1. Ta₅Bi [Cmmm, No. 65]: ML-r2SCAN absorption cross section per unit volume of a small sphere in water from 700 to 1350 nm 4.32 μm²/μm³
2. Na₂BiSbSe₄ [Cm, No. 8]: ML-r2SCAN+rVV10 shifted to the HSE06 gap lowest photon energy with direct absorption coefficient α_dir ≥ 1 μm⁻¹ 1.63 eV
3. Cs₂RbInF₆ [Fm3̄m, No. 225]: ML-r2SCAN VB1–VB2 splitting 0.000 eV
4. Ru₂RhIrGa₄ [Ibca, No. 73]: ML-r2SCAN S-wave velocity VS 2.97 km/s
5. Ba₃SrMg₂Si₄O₁₄ [Cm, No. 8], 300 K: ML-r2SCAN lattice component of thermal diffusivity 1.31 mm²/s
6. Ba3Sr9Sc4O16F4 [P422]: ML-r2SCAN elastic stiffness constant C66 60.6 GPa
7. Cs2NaBiF6 [Fm-3m]: ML-r2SCAN optical polarizability 14.7 Å³ per formula unit
8. BaMo6Sn6 [P-6]: ML-r2SCAN+rVV10 reflectance at 450 nm 51.7 %
9. Ca₄Ta₅Ti₅P₈O₄₈ [Cm, No. 8]: ML-r2SCAN+U shifted to the HSE06 gap lowest photon energy with direct absorption coefficient α_dir ≥ 10 μm⁻¹ 2.01 eV
10. NbMo₆Ir₂Pd₆ [P6₃/mmc, No. 194]: ML-r2SCAN ρλ product along the least favorable axis 20.3 ×10⁻¹⁶ Ω m²
11. Cd(OH)Cl [P6₃mc, No. 186]: ML-r2SCAN maximum longitudinal piezoelectric stress coefficient 1.03 C m⁻²
12. Bi₃Al₅O₁₂ [Ia3̄d, No. 230]: ML-r2SCAN+U electron density-of-states effective mass 5.4 mₑ